ZnIn4P4Te [R3m], (11-20) surface, from the bulk band edges / ML-HSE06 / VBM depth below vacuum: 5.2 eV
Li$_{3}$MnNbO$_{6}$(22-1) surface [C2], from the bulk band edges / ML-r2SCAN+U / VBM depth below vacuum: 7.0 eV
FeO$_{3}$Sc(11-20) surface [R3c], from the bulk band edges / ML-HSE06 / VBM depth below vacuum: 7.7 eV
O$_{3}$RaSe(113) surface [P2$_{1}$/m], from the bulk band edges / ML-HSE06 / VBM depth below vacuum: 6.7 eV
K$_{4}$Se$_{14}$Ti$_{3}$(11-1) surface [C2/c], from the bulk band edges / ML-HSE06 / VBM depth below vacuum: 4.8 eV
C$_{4}$H$_{6}$N$_{8}$O$_{4}$(010) surface [Fdd2], from the bulk band edges / ML-r²SCAN / VBM depth below vacuum: 7.1 eV
DySbTe3 [Pnma], (001) surface, from the bulk band edges / ML-HSE06 (remark: 4f levels left out) / VBM depth below vacuum: 5.3 eV
Co$_{2}$O$_{4}$Sr(001) surface [I4$_{1}$/a], from the bulk band edges / ML-r²SCAN / VBM depth below vacuum: 4.6 eV